Predictions of a model fitted to DFT for known or invented materials

When the bismuth tin oxide Bi₂Sn₂O₅ (P2₁/c) is calculated with ML-r2SCAN+rVV10, the plasma frequency is 1.94 eV.
We ran ML-r2SCAN on the Mn-Be-Fe-Co compound Mn₂Be₂FeCo (P6₃/mmc) and found that its plasma frequency is 2.91 eV.
When the Ca-Cu-Al compound Ca₄Cu₃Al (Pmm2) is calculated with ML-r2SCAN, the plasma frequency is 4.00 eV.
We ran ML-r2SCAN on YCrNi₆Pt₆Au₅ (Pm) and found that its plasma frequency is 3.23 eV.
When the Au-Ni-Cu compound AuNiCu₃ (Pnma) is calculated with ML-r2SCAN, the plasma frequency is 5.16 eV.
When Ti₈Sn₂C₃O₃ (P-3m1) is calculated with ML-r2SCAN, the plasma frequency is 2.93 eV.
When the lanthanum iron nickel germanide La₄Fe₅Ni₅Ge₆ (Imm2) is calculated with ML-r2SCAN, the plasma frequency is 1.57 eV.
When Ba6As3S (P21/c) is calculated with ML-r2SCAN+rVV10, the plasma frequency is 0.71 eV.